Estimates, from a fitted model

# ML-estimated bandgap [electronvolts]; ML-estimated elastic modulus E [GPa]
MgRb2Cl4 = 7.5, 27.4
Rb3CoI5 = 2.7, 13.5
Ta2Dy2O7Cl2 = 4.1, 132
Sr0.99Ba0.01GeO3 = 3.3, 281
Na0.7Ag0.3Hf2CuSe5 = 1.1, 58
Cd0.98Ni0.02O = 2.5, 128
GaAs0.03Sb0.97 (F-43m) = 0.65, 81
SnBaRb2Se5 = 2.1, 28.1
ZnDyBaS3 (Pnma, No. 62) = 2.8, 78
Bi2CrBr2O11 = 2.7, 49.6
InP0.9Sb0.1 = 1.1, 80
Ba3P4Se9 = 2.2, 33.5
Ag7YSrSe3S3 = 1.1, 52
Na2Zn(SeO4)2 = 4.5, 52
Si4P4Os = 1.8, 216
Rb3.6Cs0.4Ag9Sb4S12 = 2.0, 25.1
SrBi0.87P0.13ClO2 = 3.6, 60
Sm2B2I2O5 = 4.4, 57
CoIrHo2O6 = 0.62, 152
In2Ir4EuSi4 = 0.31, 192
RuSe1.7Te0.25 (Pa-3, No. 205) = 0.74, 222
PtRb2Br3Cl3 = 1.9, 18.9
Ba0.25Zn0.75Sb2MoO7 = 3.1, 61
ILa2O9P2 = 5.2, 99
Sr3.996Eu0.004Sc14O25 = 5.4, 221
HgH3Br2N2O4 = 3.4, 17.2
Ga1.34Fe0.66O3 = 2.6, 227
Zn16Na2GeS12Se7 = 2.7, 67
Li1.36Mg0.0474Zn0.7426C = 1.5, 112
Mg0.19Mn0.81GeN2 = 2.8, 189
ScAlTe3 = 1.1, 41.6
KBi(BrO3)4 = 4.0, 36.0